# A fitted model's guesses

When CaWO4 (001)/Cu2ZnSnS4 (100) is calculated with ML-r2SCAN+rVV10, the shortest distance across is 2.1 Å.
When YInO3 (yttrium indium oxide) [#194] is calculated with ML-r2SCAN+SOC, the conduction spin splitting coefficient α is 0.000 eV Å.
We ran ML-HSE on Hg3At2 [Fdd2] and found that its predicted least direct gap is 1.2 eV.
When a neutral vacant Te site (VTe) in Al2Ba3Te8 [#2] (under tellurium-rich conditions) is calculated with ML-r2SCAN+U, the change of net moment is 0.0 μB.
We ran ML-r2SCAN+rVV10 on Sr4P2O (001)/MgSc2S4 (100) and found that its shortest distance across is 2.5 Å.
We ran ML-r²SCAN on AuY3Sr2Ge4 [#115] and found that its interband ε2 (1.5 eV) is 17.
We ran ML-r2SCAN+rVV10 and r2SCAN on BaCs4XeBr2Cl6 [#146] and found that its highest polar longitudinal frequency is 221 cm-1.
We ran ML-r2SCAN+rVV10 on LiCdSBr [P3m1] and found that its vibrational free energy (100 K) is 28 meV/atom.
We ran ML-r²SCAN on Sn7Be16FeSi8As32 [#81] and found that its largest atomic moment is 3.2 μB.
We ran ML-r²SCAN on ordered Zr0.5Ti1.5Fe26Co2Pt3 [#123] and found that its wavelength (dip in reflectance) is 442 nm.
We ran ML-r2SCAN+rVV10 with HSE06 band edges on Pd on Sn's site in SnSeS [P3m1] (in the growth that favours it most) (remark: further charges may be stable) and found that its formation energy with Fermi level at valence band top (charge +1) is 0.6 eV.
When IrSbTe4 [#4] is calculated with ML-r2SCAN+rVV10, the cohesive energy is 3.6 eV/atom.